{"formula": "Pt₂NiZr", "sg": "I4/mmm, No. 139", "xc": "ML-r2SCAN meta-GGA", "transverse sound speed [km/s]": 2.47}
{"formula": "SnZn₄Au₃Ba₂", "sg": "P4̄m2, No. 115", "xc": "ML-r2SCAN meta-GGA", "transverse sound speed [km/s]": 1.33}